Surrogate-model predictions

| Crystal | Space group | Case | Method | Result |
|---|---|---|---|---|
| BN | F-43m | Ba on B's site next to Zn on B's site | estimated HSE06 | binding energy E_b for Ba(B)⁰ + Zn(B)¹⁻ ⇌ (Ba(B)-Zn(B))¹⁻ (positive if bound) 0.49 eV |
| diamond-cubic Ge | Fd-3m | Te(Ge)–Au(Ge) | ML-predicted HSE06 | binding energy E_b for Fermi energy at mid-gap (positive if bound) 1.28 eV |
| bixbyite In2O3 | - | Zr(In)–K(In) | ML-estimated HSE06 | binding energy E_b for Fermi level at the host's own trapped hole's level (positive if bound) -0.09 eV |
| wurtzite ZnO | P6_3mc | pair made of an interstitial vanadium atom and an interstitial K atom | ML-estimated HSE06 | binding energy E_b for K(i)¹⁺ + vanadium(i)²⁺ ⇌ (K(i)-vanadium(i))³⁺ (positive if bound) -0.8 eV |
| ZrO2 | P2_1/c | Zn–vacancy pair moving on the Zr sublattice, monoclinic, q=-6 | ML-predicted r²SCAN | migration barrier 2.1 eV |
| Si | Fd-3m | Sn–vacancy pair moving on the Si sublattice, diamond-cubic, q=+2 | surrogate r²SCAN | migration barrier 1.81 eV |
| baddeleyite-type HfO2 | - | Re(Hf)–Cd(Hf) | estimated HSE06 | binding energy E_b for Fermi energy at the conduction band edge (positive if bound) -0.8 eV |
| Ru | P6_3/mmc | Cu–vacancy pair moving on the Ru sublattice, hcp | ML-estimated r²SCAN | migration barrier 2.07 eV |